# A fitted model's guesses for possibly hypothetical materials (not calculations)

With ML-r²SCAN+rVV10, we obtain for the (010) surface of LiCd2InS4 in Pmn21 an estimated E_g,surf of 2.12 eV.